Surrogate-model predictions

- film of tetragonal SrGa4 (112) on cubic platinum diarsenide (100): surrogate r²SCAN+rVV10 (remark: this method failed a lab check: work of separation) work of separation 1.72 J/m²
- film of cubic platinum (111) on hexagonal SrAgP (0001): surrogate r²SCAN+rVV10 (remark: this method failed a lab check: work of separation) work of separation 2.91 J/m²
- film of cubic TmTl (110) on tetragonal Mo3B2 (100): surrogate r²SCAN+rVV10 work of separation 3.18 J/m²
- film of tetragonal hafnium oxide (001) on cubic barium magnesium tungstate (100): surrogate r²SCAN+rVV10 work of separation 1.28 J/m²
- film of hexagonal strontium (10-10) on cubic chromium (100): surrogate r²SCAN+rVV10 work of separation 1.45 J/m²
- Pnma Co2Si(101) on R-3m LiPb(10-11): surrogate r²SCAN+rVV10 work of separation 2.28 J/m²
- P-3m1 Co2AlSi2(11-20) on Fm-3m Ag(100): surrogate r²SCAN+rVV10 work of separation 2.26 J/m²
- Fm-3m YSb(100) on Pm-3m Mg3NF3(100): surrogate r²SCAN+rVV10 (remark: this method failed a lab check: work of separation) work of separation 1.3 J/m²